Estimates for ideal, clean interfaces

compound, theory, remark, W_sep [J/m^2]
ZrMo₂(100) [Fd3̄m] grown on Cs(100) [Im3̄m], ML-r2SCAN+rVV10, -, 0.9
BiOCl(001) [P4/nmm] grown on SrF₂(110) [Fm3̄m], ML-r2SCAN+rVV10, -, 0.36
Ti₃Se₄(101̄0) [P6₃/m] grown on ZrS₃(001) [P2₁/m], ML-r2SCAN+rVV10, this method failed a lab check: work of separation, 1.13
ScPt₃(100) [Pm3̄m] grown on TiTc(100) [Pm3̄m], ML-r2SCAN+rVV10, -, 4.59
Cs(110) [Im3̄m] grown on InNbO₄(010) [P2/c], ML-r2SCAN+rVV10, this method failed a lab check: work of separation, 1.05
GeAsSe(001) [Pnna] grown on CaO(100) [Fm3̄m], ML-r2SCAN+rVV10, -, 0.35
Cu(110) [Fm3̄m] grown on Nb₅Se₄(100) [I4/m], ML-r2SCAN+rVV10, -, 0.97
ThS₂(100) [Pnma] grown on La₂O₂Te(103) [I4/mmm], ML-r2SCAN+rVV10, -, 0.91
Al(001) on top of diamond-structured C(110), ML-r2SCAN+rVV10, this method failed its lab check, 4.17
Fm-3m Pd(100) on P4/nmm BiOCl(001), ML-r2SCAN+rVV10, this method failed a lab check: work of separation, 0.78
CaAg(001) [Cmcm] grown on ZnSnAs₂(110) [I4̄2d], ML-r2SCAN+rVV10, this method failed a lab check: work of separation, 1.65
SrAg₅(101̄0) [P6/mmm] grown on CoGe(100) [C2/m], ML-r2SCAN+rVV10, -, 1.93
P63/mmc Tc(0001) on P63/mmc WSe2(0001), ML-r2SCAN+rVV10, this method failed a lab check: work of separation, 1.19
MgI₂(0001) [P3̄m1] grown on MnO₂(110) [P4₂/mnm], ML-r2SCAN+rVV10, -, 0.3
NiB(110) [Cmcm] grown on RuB₂(100) [Pmmn], ML-r2SCAN+rVV10, -, 3.94
R-3m RbHoO2(10-14) on P42/nmc HfO2(100), ML-r2SCAN+rVV10, -, 1.7
Zr₃Al₃C₅(0001) [P6₃/mmc] grown on Mg(0001) [P6₃/mmc], ML-r2SCAN+rVV10, -, 1.65
Ra(110) [Im3̄m] grown on LaGa₂(101̄1) [P6/mmm], ML-r2SCAN+rVV10, -, 1.24
P6422 TaSi2(0001) on P6/mmm ScB2(10-11), ML-r2SCAN+rVV10, -, 3.4
Pnma Co2Si(100) on Fm-3m LaSb(100), ML-r2SCAN+rVV10, -, 2.63
SnSe(100) [Pnma] grown on BaS₃(100) [P4̄2₁m], ML-r2SCAN+rVV10, -, 0.39
CoSi₂(110) [Fm3̄m] grown on YSi(010) [Cmcm], ML-r2SCAN+rVV10, -, 2.44
LaOF(100) [P4/nmm] grown on ZnSnAs₂(110) [I4̄2d], ML-r2SCAN+rVV10, -, 1.19
Cu(111) on Mo-ended Mo3Si(001) (A15 structure), ML-r2SCAN+rVV10, "this method has passed no lab check, and failed one on pairs that react", 3.07
Pm-3m LuPd(100) on P4/mbm Nb3B2(111), ML-r2SCAN+rVV10, -, 3.67
P63/mmc TaS2(0001) on Fm-3m PbSe(110), ML-r2SCAN+rVV10, this method failed a lab check: work of separation, 0.49
Ti₅Al₂C₃(0001) [R3̄m] grown on Ta₂Ni(211) [I4/mcm], ML-r2SCAN+rVV10, -, 4.65
K(110) on ZnTiO3(10−14) (ilmenite structure), ML-r2SCAN+rVV10, this method failed a lab check: a work of adhesion's change between two substrates, 0.93
NiTe₂(0001) [P3̄m1] grown on YZn(111) [Pm3̄m], ML-r2SCAN+rVV10, -, 2.33
R-3m KErTe2(10-14) on Pnma Ca3SiO(100), ML-r2SCAN+rVV10, -, 0.81
RbIO₃(112̄0) [R3m] grown on Sr₂GeSe₄(100) [Ama2], ML-r2SCAN+rVV10, -, 0.64
Tb₂O₂Te(103) [I4/mmm] grown on KH(110) [Fm3̄m], ML-r2SCAN+rVV10, -, 0.64